{"formula": "Ca7W4O19", "sg": "C2/m", "xc": "ML-r2SCAN", "n-type DOS effective mass [m_0]": 2.62}
{"formula": "Sr5(AsO4)3Cl", "sg": "P63/m", "xc": "ML-r2SCAN", "n-type DOS effective mass [m_0]": 0.44}
{"formula": "Ce2Tl13InS11", "sg": "P1", "xc": "ML-r2SCAN+rVV10", "n-type DOS effective mass [m_0]": 0.86}
{"formula": "CsZnBaF5", "sg": "I-4m2", "xc": "ML-r2SCAN", "n-type DOS effective mass [m_0]": 0.53}
{"formula": "Ba2Co2OSe2F2", "sg": "I4/mmm", "xc": "ML-r2SCAN", "n-type DOS effective mass [m_0]": 8.7}
{"formula": "Li2MgN2H2", "sg": "Pbcn", "xc": "ML-r2SCAN", "n-type DOS effective mass [m_0]": 0.43}
{"formula": "C24H22CoN8O4Au2", "sg": "P-1", "xc": "ML-r2SCAN+rVV10", "n-type DOS effective mass [m_0]": 7.7}
{"formula": "PtGaF6", "sg": "P-1", "xc": "ML-r2SCAN", "n-type DOS effective mass [m_0]": 9.1}
{"formula": "ZrK5Te8", "sg": "C2", "xc": "ML-r2SCAN+rVV10", "n-type DOS effective mass [m_0]": 2.26}
{"formula": "Li8Mg4CrTe6P2S8", "sg": "P-1", "xc": "ML-r2SCAN", "n-type DOS effective mass [m_0]": 2.12}
{"formula": "MnGa2Se2Te2", "sg": "P1", "xc": "ML-r2SCAN", "n-type DOS effective mass [m_0]": 1.17}
{"formula": "Ba3MoN4", "sg": "Pnma", "xc": "ML-r2SCAN", "n-type DOS effective mass [m_0]": 1.77}